Machine-learning estimates, not calculations

B-terminated dimolybdenum boride (001) (CuAl2 type) with a hafnium(0001) overlayer by estimated r2SCAN+rVV10 (remark: this method has passed no lab check, and failed one on pairs that react) => work of separation 4.78 J/m^2
Cu3Sn(001) deposited on dimolybdenum nitride (100) by estimated r2SCAN+rVV10 => work of separation 2.45 J/m^2
titanium nitride (100) deposited on silver cobalt oxide (0001) by estimated r2SCAN+rVV10 (remark: this method failed a lab check: work of separation) => work of separation 1.22 J/m^2
NbIr(110) deposited on NaHoS2(10-14) by estimated r2SCAN+rVV10 (remark: this method failed a lab check: work of separation) => work of separation 1.78 J/m^2
silver subfluoride (10-10) deposited on rubidium trisulfide (110) by estimated r2SCAN+rVV10 (remark: this method failed a lab check: work of separation) => work of separation 0.73 J/m^2
Ti2InN(0001) deposited on digallium pentatelluride (100) by estimated r2SCAN+rVV10 (remark: this method failed a lab check: work of separation) => work of separation 2.71 J/m^2
LiPd(10-10) deposited on platinum(II) sulfide (110) by estimated r2SCAN+rVV10 (remark: this method failed a lab check: work of separation) => work of separation 2.18 J/m^2
Ta5N6(10-10) deposited on HoMg(100) by estimated r2SCAN+rVV10 => work of separation 4.47 J/m^2